Neural-network predictions for possibly hypothetical materials.

ML-r²SCAN+rVV10 gives hexagonal molybdenum disulfide (0001) on rhombohedral strontium nitride iodide (0001) (remark: this method failed a lab check) an interface separation energy of 0.17 J/m^2.
ML-r²SCAN+rVV10 gives Zr₀.₅₂Sr₀.₃₃La₀.₁₅O₁.₀₆N₀.₃₅ glass (remark: a learned potential made the glass) a Young's modulus (Y) of 87 GPa.
ML-r2SCAN gives hexagonal Ta₃Hf₃N₈ [No. 174] a shear modulus of elasticity of 136 GPa.
ML-r²SCAN, quasi-harmonic to first order gives rhombohedral nickel monotelluride [No. 160] an average linear CTE at room temperature (r2SCAN) of 13.7 ppm/K.
ML-r²SCAN with HSE06 band edges gives a vacancy on the Mg sublattice (VMg) in orthorhombic ZrMgN₂ [No. 62] (remark: further charges may be stable) an acceptor ionization energy (0/-) of 0.48 eV.
ML-r²SCAN+U predicts that tetragonal lithium nickel vanadate [No. 95] has a shear modulus of elasticity of 65 GPa.
ML-r2SCAN predicts that Al and Pd on each other's sites in ScPd2Al [Fm-3m] (charge: 0) has a formation energy of a pair of neighbouring anti-site defects of 1.39 eV.
ML-r²SCAN+rVV10 with HSE06 band edges predicts that Ba(110) on Sn-ended CaSnO3(010) (orthorhombic perovskite structure) has a ΦBn of 0.17 eV.
ML-HSE06 gives monoclinic WSi₂O₇ [No. 4] an optical permittivity ε_opt of 3.08.
ML-r²SCAN+rVV10 predicts that the (100) orthorhombic ThAgKS₃ surface [No. 63] has an E_vac − E_VBM of 4.88 eV.
ML-r2SCAN gives Bi14CrO24 [Imm2] an εs of 38.1.
ML-r2SCAN predicts that monoclinic TaHfMg₂N₄ [No. 10] has a plasma frequency of 4.49 eV.
an ML model of a dielectric-dependent hybrid with spin–orbit coupling predicts that the junction between BaHf₀.₅Ti₀.₅O₃ and strontium zirconate grown on BiScO₃(001) (remark: this method failed a lab check) has a ΔEc (SrZrO₃ relative to BaHf₀.₅Ti₀.₅O₃) of 1.22 eV.
an ML model of a learned potential predicts that Ga₁₉Ge₁₁Te₇₀ glass (at.%) has a mass per unit volume of 5.30 g/cc.
ML-r2SCAN gives a single tantalum impurity atom in hexagonal rhenium [No. 194] an enthalpy of solution from the pure element of -0.34 eV.
ML-r2SCAN gives NaAc2OsO6 [P21/c] a hole effective mass of 4.7 m0.